README: all listed values are machine-learned estimates of what the stated method would give and should not be cited as calculations or measurements. Some random noise has been added.

For the binding energy (neutral pair relative to its separate neutral parts, positive if bound) of the W adatom directly beside one Hf atom in place of a host Te atom in monolayer MoTe2, estimated HSE06 yields 2.0 eV.
The estimated HSE06 prediction for the binding energy (cost of moving the two defects far apart, all species neutral) of the first-neighbour pair formed by the Ni_i defect and Cd on the Y sublattice in Y2O3 (Ia-3) is 4.5 eV.
Checked the estimated HSE06 neutral-pair binding energy for the first-neighbour pair formed by Cl at a site normally held by O and interstitial S in cuprite Cu2O and got about 2.54 eV.
Entry for a pair of adjacent defects in SrTiO3 (I4/mcm) comprising Mn on the Sr sublattice and the Bi_O substitutional defect: estimated HSE06 neutral-state binding energy = 5.7 eV.
Question: For the first-neighbour pair formed by Cd occupying one Ga site and Cd on the Ga sublattice in wurtzite GaN, what is the binding energy (separated minus paired, all defects neutral) in estimated HSE06? Answer: 1.0 eV.
Estimated HSE06 | Co substituting for Cu and the H_O substitutional defect in adjacent positions in the cuprite Cu2O lattice (remark: all defects neutral) | pair binding energy | 1.7 eV
[estimated HSE06] The pair binding strength (energy by which the neutral pair lies below its separate neutral constituents) for one Be atom in place of a host Si atom paired with Mn at a site normally held by Si at nearest-neighbour distance in β-Si3N4 is 1.88 eV.
Estimated HSE06 binding energy for P on the O sublattice paired with the Mn-on-Hf substitution at nearest-neighbour distance in hafnon, HfSiO4 (remark: all defects neutral): 3.7 eV.
Note that the estimated HSE06 pair binding energy (neutral charge states, negative if unbound) for a single S atom replacing As directly beside a single W interstitial in BAs is 0.79 eV.
Estimated HSE06 puts the binding energy (cost of moving the two defects far apart, all species neutral) for one Ta atom in an interstitial position and Ru at an interstitial site in adjacent positions in the HfO2 (P21/c) lattice at about -0.1 eV.
The estimated HSE06 prediction for the pair binding energy (energy of the isolated neutral defects minus that of the neutral pair) of a single Mo vacancy and Na substituting for Mo on neighbouring sites in monolayer MoS2 is 1.0 eV.
Entry for a single P atom replacing O next to H at a site normally held by O in GeO2 (P3121): estimated HSE06 binding energy (drop in energy from two distant neutral defects to one neutral pair) = 1.3 eV.
According to estimated HSE06, the neutral-pair binding energy (positive when the pair is more stable than its separate neutral parts) for CaF2 containing the Ca vacancy and Zr substituting for Ca as nearest neighbours equals about 6.9 eV.
For reference, the estimated HSE06 binding energy (energy released when two neutral defects form a neutral pair) for one Au atom in an interstitial position adjacent to a single Ni atom replacing Hf in HfO2 (Pca21) is about 3.50 eV.
Within estimated HSE06, the binding energy (drop in energy from two distant neutral defects to one neutral pair) for an interstitial O atom and an interstitial Pd atom on neighbouring sites in bixbyite Sc2O3 comes to 3.3 eV.
Result for one W atom adsorbed on the sheet as a nearest neighbour of one Mo atom adsorbed on the sheet in monolayer MoSe2, estimated HSE06 level, pair stabilization energy (energy saved by combining two neutral defects into a neutral complex): about 2.1 eV.
